MgZr<sub>8</sub>Ti<sub>2</sub>Si<sub>2</sub>Sb<sub>12</sub> (#140)
functional: ML-r2SCAN
longitudinal sound speed: 5.06 km/s

intermetallic Ta<sub>2</sub>TiIr (#225)
functional: ML-r2SCAN
longitudinal sound speed: 4.82 km/s

intermetallic Sc<sub>4</sub>Ag<sub>2</sub>Ga (#166)
functional: ML-r2SCAN
longitudinal sound speed: 4.72 km/s

iron niobium titanium oxide FeNbTi<sub>2</sub>O<sub>6</sub> (#146)
functional: ML-r2SCAN+U
longitudinal sound speed: 7.27 km/s

scandium silver sulfide ScAgS<sub>2</sub> (#113)
functional: ML-r2SCAN
longitudinal sound speed: 5.28 km/s

cobalt palladium telluride CoPdTe<sub>4</sub> (#10)
functional: ML-r2SCAN+rVV10
longitudinal sound speed: 3.38 km/s

intermetallic Pt<sub>3</sub>NiCu<sub>4</sub> (#139)
functional: ML-r2SCAN
longitudinal sound speed: 4.52 km/s

Th2Cu2In (P4/mbm)
functional: ML-r2SCAN
longitudinal sound speed: 3.65 km/s

Zr2MoRh (Fm-3m)
functional: ML-r2SCAN
longitudinal sound speed: 5.51 km/s

Lu<sub>3</sub>AlIr<sub>2</sub>Ru<sub>2</sub>Rh (#187)
functional: ML-r2SCAN
longitudinal sound speed: 4.33 km/s

potassium beryllium telluride K<sub>2</sub>BeTe<sub>2</sub> (#10)
functional: ML-r2SCAN
longitudinal sound speed: 2.89 km/s

intermetallic Sr<sub>2</sub>PtAl<sub>3</sub> (#194)
functional: ML-r2SCAN
longitudinal sound speed: 4.65 km/s

Ba4Ca4ZnPd8 (P-3)
functional: ML-r2SCAN
longitudinal sound speed: 3.28 km/s

LiSrP2S6 (Fdd2)
functional: ML-r2SCAN
longitudinal sound speed: 4.12 km/s

Cu2MoO6 (Fddd)
functional: ML-r2SCAN
longitudinal sound speed: 4.56 km/s

MgMn2V2O8 (Amm2)
functional: ML-r2SCAN+U
longitudinal sound speed: 6.41 km/s

intermetallic Sc<sub>4</sub>RhIr<sub>2</sub>Ga (#166)
functional: ML-r2SCAN
longitudinal sound speed: 5.01 km/s

vanadium yttrium oxide VYO<sub>2</sub> (#166)
functional: ML-r2SCAN
longitudinal sound speed: 6.79 km/s

MnPd2F11 (I4/mcm)
functional: ML-r2SCAN
longitudinal sound speed: 4.98 km/s

yttrium iron telluride YFeTe<sub>3</sub> (#11)
functional: ML-r2SCAN+rVV10
longitudinal sound speed: 2.93 km/s

AsCu<sub>5</sub>Al<sub>4</sub> (#123)
functional: ML-r2SCAN
longitudinal sound speed: 5.21 km/s

yttrium tantalum oxide Y<sub>3</sub>TaO<sub>7</sub> (#2)
functional: ML-r2SCAN
longitudinal sound speed: 6.65 km/s

TlGdSiSe<sub>4</sub> (#2)
functional: ML-r2SCAN+rVV10
longitudinal sound speed: 2.74 km/s

intermetallic Sc<sub>3</sub>Zn<sub>2</sub>Au<sub>3</sub> (#189)
functional: ML-r2SCAN
longitudinal sound speed: 4.04 km/s

In2Al3O8 (C2/m)
functional: ML-r2SCAN+U
longitudinal sound speed: 7.25 km/s

LuAsS (#62)
functional: ML-r2SCAN
longitudinal sound speed: 4.70 km/s

intermetallic La<sub>2</sub>NiV<sub>2</sub> (#12)
functional: ML-r2SCAN
longitudinal sound speed: 3.39 km/s

C<sub>13</sub>H<sub>22</sub>B<sub>2</sub>O<sub>2</sub>Zn (#2)
functional: ML-r2SCAN+rVV10
longitudinal sound speed: 3.58 km/s

Hf2TiNi4Si4 (P4mm)
functional: ML-r2SCAN
longitudinal sound speed: 6.21 km/s

intermetallic LaIr<sub>3</sub>Sn (#107)
functional: ML-r2SCAN
longitudinal sound speed: 4.18 km/s

NbCu10Pd5W2 (R-3m)
functional: ML-r2SCAN
longitudinal sound speed: 4.96 km/s

RaAlH5 (Pna21)
functional: ML-r2SCAN
longitudinal sound speed: 3.78 km/s